Surrogate-model predictions

Crystal; Functional; Remark; Result
hexagonal Ta4AlC3(0001) deposited on skutterudite IrSb3(110); ML-r2SCAN+rVV10; this method failed a lab check: work of separation; ideal work of separation (W_sep) 2.98 J m-2
orthorhombic Cu2SnTe3(010) deposited on monoclinic TaSb2(001); ML-r2SCAN+rVV10; -; ideal work of separation (W_sep) 1.57 J m-2
Fd-3m LuIr2(100) on P-3m1 Sm2O2S(01-11); ML-r2SCAN+rVV10; this method failed a lab check: work of separation; ideal work of separation (W_sep) 1.55 J m-2
hexagonal LaCu2(0001) deposited on C40 NbGe2(0001); ML-r2SCAN+rVV10; -; ideal work of separation (W_sep) 2.95 J m-2
P-3m1 Ta2C(01-11) on P63/mmc MoSe2(0001); ML-r2SCAN+rVV10; this method failed a lab check: work of separation; ideal work of separation (W_sep) 1.12 J m-2
cubic LiZn(110) deposited on rhombohedral B6As(01-12); ML-r2SCAN+rVV10; this method failed a lab check: work of separation; ideal work of separation (W_sep) 2.31 J m-2
C2/m TiO(20-1) on P42/ncm AuI(001); ML-r2SCAN+rVV10; this method failed a lab check: work of separation; ideal work of separation (W_sep) 1.18 J m-2
tetragonal Ta2Ni(101) deposited on fcc Au(111); ML-r2SCAN+rVV10; -; ideal work of separation (W_sep) 3.97 J m-2
Cmcm ZrSi2(001) on P4/mmm MnIr(112); ML-r2SCAN+rVV10; -; ideal work of separation (W_sep) 3.58 J m-2
cubic TiN(100) deposited on tetragonal Ta2Si(101); ML-r2SCAN+rVV10; -; ideal work of separation (W_sep) 2.91 J m-2
Sc(0001) on TaN(001) (rock salt structure); ML-r2SCAN+rVV10; this method has passed no lab check, and failed one on pairs that react; separation work 3.17 J m-2
Ni(001) bonded to LaInO3(010); ML-r2SCAN+rVV10; this method failed a lab check: a work of adhesion's change between two substrates; separation work 2.49 J m-2
Pm-3m MgAu(100) on Cmcm CaPtO3(010); ML-r2SCAN+rVV10; this method failed a lab check: work of separation; ideal work of separation (W_sep) 4.77 J m-2
Pbcn CaNb2O6(100) on Pmc21 AlInN2(100) [wurtzite (11-20)]; ML-r2SCAN+rVV10; -; ideal work of separation (W_sep) 1.09 J m-2
CuPd(110) on AlPO4(10−12) (berlinite structure); ML-r2SCAN+rVV10; this method failed a lab check: a work of adhesion's change between two substrates; separation work 0.56 J m-2
Im-3m Ta(110) on Pm-3m Ba3SnO(111); ML-r2SCAN+rVV10; -; ideal work of separation (W_sep) 2.14 J m-2
P-4m2 Si3Ge(110) [diamond structure (100)] on Pbam Bi2Al4O9(001); ML-r2SCAN+rVV10; -; ideal work of separation (W_sep) 1.98 J m-2
orthorhombic PtGe(011) deposited on rhombohedral Ni3Se2(10-11); ML-r2SCAN+rVV10; -; ideal work of separation (W_sep) 1.14 J m-2
cubic Ir(100) deposited on orthorhombic AgCuS(100); ML-r2SCAN+rVV10; this method failed a lab check: work of separation; ideal work of separation (W_sep) 2.78 J m-2
corundum-type Mg4Nb2O9(0001) deposited on hexagonal Na3P(0001); ML-r2SCAN+rVV10; -; ideal work of separation (W_sep) 1.87 J m-2
orthorhombic SrSnO3(010) deposited on rhombohedral NaLuS2(10-14); ML-r2SCAN+rVV10; -; ideal work of separation (W_sep) 1.93 J m-2
Pm-3m PdCu3(100) on I-42m Cu2CdGeSe4(001); ML-r2SCAN+rVV10; this method failed a lab check: work of separation; ideal work of separation (W_sep) 1.67 J m-2
tetragonal CoPt(001) deposited on L21 Co2MnAl(100); ML-r2SCAN+rVV10; -; ideal work of separation (W_sep) 5.05 J m-2
P63mc MoN(10-10) on I-42m Cu2ZnGeSe4(001); ML-r2SCAN+rVV10; this method failed a lab check: work of separation; ideal work of separation (W_sep) 1.26 J m-2
cubic ZrRh3(110) deposited on cubic K2Se(111); ML-r2SCAN+rVV10; this method failed a lab check: work of separation; ideal work of separation (W_sep) 0.99 J m-2
monoclinic TaON(100) deposited on orthorhombic antiperovskite Sr3SiO(010); ML-r2SCAN+rVV10; -; ideal work of separation (W_sep) 1.98 J m-2
A15 Nb3Te(110) deposited on rhombohedral RbSmS2(10-14); ML-r2SCAN+rVV10; this method failed a lab check: work of separation; ideal work of separation (W_sep) 1.75 J m-2
Pm-3m HoTl(110) on Pmmn CuTe(001); ML-r2SCAN+rVV10; -; ideal work of separation (W_sep) 1.21 J m-2
hexagonal SrPd5(10-10) deposited on fcc Cu(100); ML-r2SCAN+rVV10; -; ideal work of separation (W_sep) 3.35 J m-2
Im-3m Ta(100) on Imm2 SrSi6N8(100); ML-r2SCAN+rVV10; this method failed a lab check: work of separation; ideal work of separation (W_sep) 3.16 J m-2
hexagonal HfB2(0001) deposited on C15 ZrW2(110); ML-r2SCAN+rVV10; -; ideal work of separation (W_sep) 5.97 J m-2
Fm-3m Th(100) on P3121 GeO2(01-11); ML-r2SCAN+rVV10; this method failed a lab check: work of separation; ideal work of separation (W_sep) 3.58 J m-2